Calculated results with some random noise added

Within approximate HSE06, a B_Si substitution in α-quartz SiO2 is found to have a ε(+1/0) above the valence band maximum of 0.56 eV.
A single B vacancy next to substitutional Al on the B site in h-BN in P63/mmc was studied in approximate HSE06 (remark: Al_B–v_B(-2) has rearranged away from the named sites; Al_B–v_B(-3) has rearranged away from the named sites; Al_B–v_B(-3) may not be converged), where its CBM-referenced depth of ε(-2/-3) equals 0.72 eV.
Within approximate HSE06, N on O's site next to Si on Al's site in α-Al2O3 is found to have an energy gain upon N_O(+2) + Si_Al(+1) → N_O–Si_Al(+3) of -0.65 eV.
The -3 state of N(i) in ZrSiO4 in I41/amd (zircon-type) was studied in approximate HSE06, where its kinetic barrier to long-range diffusion (in all three dimensions) equals 2.31 eV.
Within approximate HSE06, one Sr atom in place of a host Hf atom immediately neighbouring a single Lu atom replacing Hf in monoclinic HfO2 (remark: the host may rearrange around Lu_Hf–Sr_Hf(-1)) is found to have a -1/-3 charge-state transition energy above the VBM of 1.45 eV.
Interstitial B atoms with charge +1 in GeO2 in P3121 (α-quartz) was studied in approximate r2SCAN, where its energy barrier for diffusion (excluding formation) (in all three dimensions) equals 2.63 eV.
A single Si atom replacing In in the first coordination shell of one F atom in an interstitial position in c-In2O3 was studied in approximate HSE06 (remark: the host may rearrange around Si_In–F_i(+1); Si_In–F_i(0) is lower with its parts further apart; Si_In–F_i can rearrange into a lower defect), where its +1/0 thermodynamic level (from VBM) equals 0.86 eV.
Within approximate r2SCAN, the interstitial In atom with charge +1 in GaP (zinc-blende) is found to have a hopping barrier for long-range diffusion (in all three dimensions) of 1.47 eV.
A nearest-neighbor pair of platinum at a silicon site and arsenic on the silicon site in diamond cubic Si in Fd-3m was studied in approximate HSE06, where its energy released by the reaction As_Si(+1) + Pt_Si(-1) → As_Si–Pt_Si(0) equals 0.83 eV.
Nitrogen replacing an oxygen atom in bixbyite Sc2O3 was studied in approximate HSE06, where its 0/-1 level relative to the VBM equals 2.26 eV.
Within approximate HSE06, a single P atom replacing Si with B at a site normally held by Si as its nearest neighbour in Si2N2O in Cmc21 is found to have a 0/-2 charge-state transition energy above the VBM of 4.86 eV.
Within approximate HSE06, the Be_Ga-Zn_Ga pair in zinc-blende GaSb is found to have a binding energy (Fermi level at mid-gap) of -0.11 eV.